# A fitted model's guesses for known or invented materials (not first-principles results)

Within ML-r2SCAN, a-SiO₂/(Gd,Sn)Ox/a-HfO₂ (interlayer with Gd:Sn = 50:50 and 3.6×10¹⁴ cations cm⁻²) (remark: a learned potential made the glass; this method failed a lab check; the HfO2 is largely crystalline) is found to have a ΔVth of -0.231 V.
Within ML-r2SCAN, amorphous SiO2/HfO2 with an oxide layer of 50% Ce and 50% Sr (remark: a learned potential made the glass; this method failed a lab check; the HfO2 is largely crystalline) is found to have a ΔVth of -0.732 V.
the amorphous SiO₂/HfO₂ interface modified by a layer of titanium oxide was studied in ML-r2SCAN (remark: a learned potential made the glass; this method failed a lab check; the HfO2 is largely crystalline), where its ΔVth equals -0.090 V.
the amorphous SiO₂/HfO₂ interface modified by a layer of tin oxide was studied in ML-r2SCAN (remark: a learned potential made the glass; this method failed a lab check; the HfO2 is largely crystalline), where its ΔVth equals -0.016 V.
the a-SiO₂/a-HfO₂ heterostructure with a ternary oxide interlayer of 50 cation% Ga and 50 cation% Ti was studied in ML-r2SCAN (remark: a learned potential made the glass; this method failed a lab check; the HfO2 is largely crystalline), where its ΔVth equals 0.046 V.
Within ML-r2SCAN, the a-SiO₂/a-HfO₂ heterostructure with a ternary oxide interlayer of 50 cation% Ba and 50 cation% Eu (remark: a learned potential made the glass; this method failed a lab check; the HfO2 is largely crystalline) is found to have a ΔVth of -0.968 V.
Within ML-r2SCAN, the a-SiO₂/a-HfO₂ heterostructure with a ternary oxide interlayer of 75 cation% Bi and 25 cation% Ge (remark: a learned potential made the glass; this method failed a lab check; the HfO2 is largely crystalline) is found to have a ΔVth of -0.615 V.
Within ML-r2SCAN, amorphous SiO2/HfO2 with an oxide layer of Yb (remark: a learned potential made the glass; this method failed a lab check; the HfO2 is largely crystalline) is found to have a ΔVth of -0.253 V.
the a-SiO₂/a-HfO₂ heterostructure with a ternary oxide interlayer of 75 cation% Ac and 25 cation% Ba was studied in ML-r2SCAN (remark: a learned potential made the glass; this method failed a lab check; the HfO2 is largely crystalline), where its ΔVth equals -0.826 V.
Within ML-r2SCAN, the a-SiO₂/a-HfO₂ heterostructure with a ternary oxide interlayer of 50 cation% Ge and 50 cation% Hg (remark: a learned potential made the glass; this method failed a lab check; the HfO2 is largely crystalline) is found to have a ΔVth of -0.556 V.
Within ML-r2SCAN, amorphous SiO2/HfO2 with an oxide layer of 75% Ta and 25% Nb (remark: a learned potential made the glass; this method failed a lab check; the HfO2 is largely crystalline) is found to have a ΔVth of -0.207 V.
the a-SiO₂/a-HfO₂ heterostructure with a ternary oxide interlayer of 75 cation% Al and 25 cation% Sr was studied in ML-r2SCAN (remark: a learned potential made the glass; this method failed a lab check; the HfO2 is largely crystalline), where its ΔVth equals -0.286 V.